Estimated by a model fitted to DFT

Calculations on I on O's site next to Sn on Hf's site in monoclinic HfO2 (P21/c) with estimated HSE06 yield a binding energy (positive if they attract) (I_O(-1) + Sn_Hf(-2) → I_O–Sn_Hf(-3)) of 0.64 eV.